Values estimated by a neural network for materials that may not exist.

triclinic ReSb7Te16F48 (P1)
functional: ML-HSE06 hybrid DFT
estimated band gap: 0.83 eV

orthorhombic CsKHfO3 (Cmcm)
functional: ML-HSE06 hybrid DFT
estimated band gap: 5.15 eV

hexagonal K5Hg3I12 (P-62m)
functional: ML-HSE06 hybrid DFT
estimated band gap: 0.00 eV

triclinic Cs12K2RbNa3As6 (P1)
functional: ML-HSE06 hybrid DFT
estimated band gap: 0.88 eV

Mg2Al4Si5O18 (P1)
functional: ML-HSE06 hybrid DFT
estimated band gap: 6.37 eV

cubic AgIn5O8 (F-43m)
functional: ML-HSE06 hybrid DFT
estimated band gap: 0.57 eV

SrP2O6 (P21/c)
functional: ML-HSE06 hybrid DFT
estimated band gap: 7.52 eV

magnetoplumbite-type SrCo12O19
functional: ML-HSE06 hybrid DFT
estimated band gap: 3.03 eV

monoclinic Cr2V4O13 (P21/c)
functional: ML-HSE06 hybrid DFT
estimated band gap: 3.32 eV

rhombohedral CsNa2PuCl6 (R3)
functional: ML-HSE06 hybrid DFT
estimated band gap: 3.71 eV

monoclinic Ba6RhO2I3 (C2/m)
functional: ML-HSE06 hybrid DFT
estimated band gap: 0.00 eV

DyBiSe3 (R3m)
functional: ML-GW (G0W0@r²SCAN)
remark: 4f levels left out
estimated band gap: 1.73 eV